A fitted model's guesses (not calculations)

When a N_O center in Ba₃Sb₂O (Pbam, No. 55) (under the most favorable growth conditions for the defect) is calculated with ML-r2SCAN+rVV10 with HSE06 band edges (remark: further charges may be stable), the formation energy for E_F in the middle of the band gap is 2.24 eV.